VN (100)/1L-SnSe₂ | ML-r2SCAN+rVV10 with HSE06 band edges (remark: this method failed a lab check) | electron barrier: 0.0 eV
Ge dissolved in Cu at 800 K | ML-r²SCAN | free energy of segregation to grain boundaries: -0.4 eV
Zr4TiAl3 (Pmma) | ML-PBEsol | resistivity at 300 K: 100 μΩ cm
Ag₂Zn₁₁Al₃(213̄0) slab (#187) | ML-r²SCAN | work function: 4.3 eV
Zn₂GeSiAs₄(001) slab (#121), from the bulk band edges | ML-r²SCAN | ionization potential: 4.3 eV
Gd₃Cu₂Al₃O₁₂ (#230) | ML-r2SCAN+U | estimated band gap: 1.5 eV
KGaPH (#156) | ML-r²SCAN | electron effective mass: 0.22 m_e
a-Y₂₂.₈In₁₇.₂O₆₀ | ML-r2SCAN+rVV10 (remark: a learned potential made the glass) | density: 5.8 g/cm³
potassium hexabromostannate(IV) (K₂SnBr₆) (#1) | ML-HSE06 | electronic permittivity: 3.2
Ba₃SrTi₂O₈ (#15) | ML-r²SCAN | electron effective mass: 1.4 m_e
Hf₄PdC₃ (#194) | ML-r²SCAN | shear modulus: 100 GPa
AcTaO₄(010) slab (#15), from the bulk band edges | ML-r²SCAN | ionization potential: 7.0 eV